Machine-learning estimates, not calculations

| Compound | Theory | Work of separation [J/m2] |
|---|---|---|
| Fm-3m SrF2(110) on Pca21 ZrO2(110) | ML-predicted r2SCAN+rVV10 | 1.3 |